Task: estimate the ML-r2SCAN result for the (211) face of Ga₂SiO₄ in Fd3̄m.
Answer: VBM depth below vacuum 5.80 eV

Q: What does ML-r2SCAN give for La₃Gd₁₂BiO₄ in Pm3̄m?
A: The compression modulus is 60 GPa.

Q: What does ML-r2SCAN give for GdAl₂Pd₂Ru₂Rh₈ in Imm2?
A: The Drude plasma energy ħΩ_p is 3.45 eV.

Q: What does ML-r²SCAN+rVV10 with HSE06 band edges give for the PtTe₂/1L GaTe junction (remark: this method failed a lab check)?
A: The electron injection barrier is 0.79 eV.

Task: estimate the ML-r²SCAN with HSE06's shift result for amorphous La51As8Si4Se37 (remark: a learned potential made the glass; this method failed a lab check).
Answer: estimated Tauc band gap 2.30 eV

Q: What does ML-HSE06 give for MgAl₂Sb₂O₇ in R3̄?
A: The formation energy per atom is -2.29 eV atom⁻¹.

Q: What does ML-r2SCAN give for Au₆Zn₁₂Ga in R3̄?
A: The Drude plasma energy ħΩ_p is 5.23 eV.

Q: What does ML-DD-RSH-CAM give for interstitial Be in Be3P2 in Pmma (remark: further charges may be stable)?
A: The E(+1/0) - E_VBM is 1.27 eV.